Sr2ZnSb2 [Cmc21] by ML-r2SCAN+rVV10 and r2SCAN → C44 18 GPa
Mg2Ga9Al [P4/mmm] by ML-r2SCAN meta-GGA → C44 12 GPa